Surrogate-model predictions for materials that may not exist (not first-principles results).

When In$_{0.78}$Zn$_{0.16}$Zr$_{0.06}$O$_{1.45}$ glass is calculated with ML-r2SCAN meta-GGA (remark: a learned potential made the glass), the ε(0) is 16.4.